Estimates, from a fitted model

Columns: ML-estimated mean atomic volume [Å³]; ML-estimated indentation hardness [HV]; ML-estimated melting temperature [K]
ErGe2Pd: 18.56 330 1426
Ca<sub>3</sub>H<sub>2</sub>Si: 20.4 310 1305
PbN4H12P2O4: 10.17 130 547
Be0.58Mg0.42Se: 20.3 280 1583
Sc3Os5B2: 14.17 1400 2286
rubidium copper trifluoride: 14.40 240 1055
C<sub>2</sub>GaKN<sub>2</sub>: 19.54 240 674
Al<sub>3</sub>Y<sub>7</sub> (No. 186): 27.3 260 1386
O<sub>6</sub>SbSmSr<sub>2</sub>: 14.44 718 2396
Br<sub>8</sub>Pr<sub>5</sub>: 32.5 150 1190
Eu<sub>2</sub>FNa<sub>5</sub>O<sub>13</sub>Si<sub>4</sub>: 13.12 671 1558
Co<sub>4</sub>Hf<sub>3</sub>P<sub>3</sub>: 13.38 1200 2059
LaO<sub>12</sub>P<sub>4</sub>Rb: 14.17 545 1224
Cd<sub>2</sub>CuGaSe<sub>4</sub>: 24.7 190 1302
Cs<sub>2</sub>F<sub>12</sub>Hg<sub>2</sub>Mg<sub>3</sub>: 15.69 210 972
SiTiZr: 17.50 1200 2433
CsNa<sub>3</sub>Te<sub>2</sub>: 36.0 72 1087
Cl<sub>2</sub>MgMn<sub>2</sub>O<sub>10</sub>Pb<sub>10</sub>: 19.81 210 1085
AsHoK<sub>2</sub>MoO<sub>8</sub>: 16.27 310 1234
Ta<sub>0.5</sub>Hf<sub>0.5</sub>N<sub>1.45</sub>O<sub>0.55</sub>: 11.64 1700 2067
Lu<sub>0.92</sub>Tm<sub>0.08</sub>Si<sub>2</sub>: 17.38 545 1689
SrBe2.91Ni0.09O4: 10.31 1100 2002
W0.9Ru0.1O2: 11.18 1500 1844
O<sub>6</sub>PbTi<sub>2</sub>: 11.61 770 1696